Task: estimate the ML-r²SCAN result for NaCaHgAlS4 in Pc.
Answer: formation energy -1.33 eV per atom